ML-DD-RSH-CAM predicts that an O substitutional on P (O_P) in ordered InAs₀.₂₅P₀.₇₅ (space group Amm2) (remark: further charges may be stable) has a (+/0) level relative to the valence band maximum of 1.02 eV.

ML-DD-RSH-CAM gives the Tl self-interstitial (Tlᵢ) in TlTa₃O₈ (space group C2/c) (remark: further charges may be stable) a (+/0) level relative to the valence band maximum of 3.91 eV.

ML-HSE predicts that the N vacancy (V_N) in Hf₂N₂Te (space group P2₁/m) (remark: further charges may be stable) has a (+/0) level relative to the valence band maximum of 1.54 eV.

ML-DD-RSH-CAM gives H in an interstitial position (Hᵢ) in Ga₂SbSe₄ (space group P4/nnc) (remark: further charges may be stable) a (+/0) level relative to the valence band maximum of 1.43 eV.

ML-r2SCAN with HSE06 band edges predicts that Os on Y's site in YBS3O12 (space group C2/c) (remark: further charges may be stable) has a (+/0) level relative to the valence band maximum of 1.90 eV.

ML-r2SCAN with HSE06 band edges predicts that an Y substitutional on Ca (Y_Ca) in CaCuAs (space group P6₃/mmc) (remark: further charges may be stable) has a (+/0) level relative to the valence band maximum of 0.38 eV.

ML-r2SCAN with HSE06 band edges predicts that a Tm substitutional on Na (Tm_Na) in Na₃Sn₂ClF₆ (space group R3̄c) (remark: further charges may be stable; 4f levels left out) has a (+/0) level relative to the valence band maximum of 3.20 eV.

ML-r2SCAN with HSE06 band edges gives a vanadium substitutional on Be in ordered BeTe₀.₇₅Se₀.₂₅ (space group P4̄m2) (remark: further charges may be stable) a (+/0) level relative to the valence band maximum of 0.61 eV.

ML-r2SCAN+rVV10 with HSE06 band edges predicts that S on La's site in LaBiS3 (space group Pnma) (remark: further charges may be stable) has a (+/0) level relative to the valence band maximum of 0.81 eV.

ML-r2SCAN with HSE06 band edges predicts that H in an interstitial position (Hᵢ) in MgTiO₃ (space group R3̄) (remark: further charges may be stable) has a (+/0) level relative to the valence band maximum of 4.22 eV.

ML-HSE gives a Mg substitutional on Ga (Mg_Ga) in Ga₂O₃ (space group C2/m) (remark: further charges may be stable) a (+/0) level relative to the valence band maximum of 0.36 eV.

ML-DD-RSH-CAM predicts that the O vacancy (V_O) in Sr₃Sc₄O₉ (space group R3̄m) (remark: further charges may be stable) has a (+/0) level relative to the valence band maximum of 4.85 eV.